All values below are estimates from a machine-learned model of what the named method would give, not calculations or measurements. Some random noise has been added.

For one Cl atom in an interstitial position placed at the ScGa₃-on-Si(110) interface (remark: an idealized interface), we find the estimated DFT-r2SCAN interface segregation energy (lowest-energy interface site minus semiconductor bulk site) to be about -2.4 eV.
[estimated DFT-r2SCAN] The solute segregation energy (energy with the dopant at its preferred interface site less that with it in the semiconductor) for substitutional In located at the Ge(001)/amorphous Sc₀.₉Si₀.₁O₁.₅₅ boundary (remark: an idealized interface; a learned potential made the glass) is -0.2 eV.
For a single S atom replacing Si sitting between the amorphous Hf₀.₅Zr₀.₅O₁.₄₅N₀.₃₆ film and the Si(001) surface (remark: an idealized interface; a learned potential made the glass), the estimated DFT-r2SCAN segregation energy (best interface site versus semiconductor bulk, negative values favour pile-up) is about -1.8 eV.
Method: estimated DFT-r2SCAN; property: interface segregation energy; structure: an interface between Sc₃Si₅ and Ge(001) containing Zn on the Ge sublattice (remark: an idealized interface); value: about -1.1 eV.
Estimated DFT-r2SCAN predicts the best-site segregation energy (interface minus semiconductor interior) for Ni at an interstitial site at the boundary between Si(001) and a film of amorphous Al₀.₆Nd₀.₄O₁.₅ (remark: an idealized interface; a learned potential made the glass) to be 0.2 eV.
